{"compound": "K3AuGe3", "space_group": "Imm2", "method": "ML-r2SCAN", "elastic modulus c12 [GPa]": 13}
{"compound": "Ba3Cu2Si4", "space_group": "C2/m", "method": "ML-r2SCAN", "elastic modulus c12 [GPa]": 33}
{"compound": "Ba2Ca2YSi3Pd9Pt", "space_group": "P4mm", "method": "ML-r2SCAN", "elastic modulus c12 [GPa]": 62}
{"compound": "calcium pyroborate (Ca2B2O5)", "space_group": "P-1", "method": "ML-r2SCAN", "elastic modulus c12 [GPa]": 57}
{"compound": "Ba3Sb2S", "space_group": "Pbam", "method": "ML-r2SCAN+rVV10", "elastic modulus c12 [GPa]": 22}
{"compound": "Ba4YSc3Sn8Pt2Au6", "space_group": "P-3m1", "method": "ML-r2SCAN", "elastic modulus c12 [GPa]": 53}
{"compound": "La4MgAl", "space_group": "C2/m", "method": "ML-r2SCAN", "elastic modulus c12 [GPa]": 23}
{"compound": "CaSr3Ti4O12", "space_group": "P1", "method": "ML-r2SCAN+U", "elastic modulus c12 [GPa]": 104}
{"compound": "BrSeS", "space_group": "Pmn21", "method": "ML-r2SCAN", "elastic modulus c12 [GPa]": 8}
{"compound": "Tb6Cr9Sb4P8Pd3", "space_group": "I-42m", "method": "ML-r2SCAN", "elastic modulus c12 [GPa]": 56}
{"compound": "Ce10Zn5Si6Au3", "space_group": "P4mm", "method": "ML-r2SCAN", "elastic modulus c12 [GPa]": 40}
{"compound": "KIr(SO4)2", "space_group": "C2/m", "method": "ML-r2SCAN+U", "elastic modulus c12 [GPa]": 28}